According to ML-r²SCAN, the monoclinic Sc6Se2Na3 (101) surface (C2/m) has a surface energy of 0.6 J/m2.
At the ML-r2SCAN+U level, the tetragonal MgMnF4 (112) surface (I41/a) shows a surface energy of 0.6 J/m2.